Tl2Ba2ZnCu2O8 in I4/mmm, tetragonal by ML-HSE06 => hole eff. mass 0.64 m_e